compound	symmetry	case	theory	remark	result
Zn2Sn2AsP3	C2, no. 5	-	ML-r2SCAN	-	static permittivity 13.4
3C-SiC(100) covered by TaGe2	-	-	ML-r2SCAN	-	interface energy 2.27 J/m²
MnGa2Al	P-1	(100) surface	ML-r2SCAN	-	work function 4.29 eV
CrB-type NiB(010)/tetragonal ZrO2(001) stack	-	-	ML-r²SCAN+rVV10 with HSE06 band edges	this method failed a lab check	electron barrier 1.51 eV